Neural-network predictions for materials that may not exist

| Crystal | Space group | Case | Theory | Remark | Result |
|---|---|---|---|---|---|
| cesium yttrium magnesium telluride CsYMgTe3 | Cmcm, No. 63 | - | ML-r2SCAN+rVV10 | - | electron band mass 0.61 m₀ |
| Cmcm ZrSi(010) on I-42d CdSiAs2(110) | - | - | ML-r2SCAN+rVV10 with HSE06 band edges | this method failed a lab check | electron Schottky barrier 0.69 eV |
| KCd4Ga5S12 | P1 | - | ML-DFT-r2SCAN | - | ε_inf 5.03 |
| amorphous Si63O21La16 oxynitride with 7% N | - | - | ML-r2SCAN+rVV10 | a learned potential made the glass | density 3.29 g/cm3 |
| GaLa17Mo3O45Pb6 | P1, No. 1 | - | ML-r2SCANh | - | heat of formation -2.87 eV atom⁻¹ |
| Fm-3m NaF(100) on Fm-3m Rb2PtCl6(110) | - | - | ML-r2SCAN+rVV10 with HSE06 band edges | - | VBO (NaF − Rb2PtCl6) -0.82 eV |
| B5Ge6Hf6Ta3V5 | P4/mmm, No. 123 | - | ML-DFT-r2SCAN | - | estimated band gap 0.00 eV |
| (1 1 1)-oriented As2Cu3Ga6Hf5Mo surface | P4/mbm, No. 127 | - | ML-DFT-r2SCAN | - | vacuum work function 4.23 eV |
| barium selenide | Fm-3m, No. 225 | - | ML-r2SCAN+rVV10 | - | isotropic average of the lattice thermal conductivity tensor at room temperature without isotopic disorder (phonon Boltzmann equation, r2SCAN meta-GGA) 10.1 W/mK |
| amorphous Te43Sb8Se49 | - | - | an ML model of a learned potential | - | density 5.17 g/cm3 |
| LaOF(001) with a BaHI(001) overlayer | - | - | ML-r2SCAN+rVV10 with HSE06 band edges | - | VBO (BaHI − LaOF) 1.43 eV |
| Re(0001)–1L-SnO interface | - | - | ML-r2SCAN+rVV10 | - | energy per unit area to separate the interface into unrelaxed slabs 1.65 J/m² |
| TaNb3Mo | Cm | Mo and Ta on each other's sites, charge: 0 | ML-DFT-r2SCAN | - | E_f (close antisite pair) -0.19 eV |
| intermetallic NiMo | Cmmm, No. 65 | neutral V_{Ni}, Ni-rich regime | ML-DFT-r2SCAN | - | formation energy 2.23 eV |
| film of amorphous In0.7Hf0.3O1.65 on GaN | - | - | ML-r2SCAN with hybrid band edges | a learned potential made the glass; this method failed a lab check | conduction band offset (In0.7Hf0.3O1.65 relative to GaN) -0.80 eV |
| amorphous Sc0.7Mg0.3O1.35 on Ge | - | - | ML-r2SCAN with hybrid band edges | a learned potential made the glass; this method failed a lab check | conduction band offset (Sc0.7Mg0.3O1.35 relative to Ge) 2.75 eV |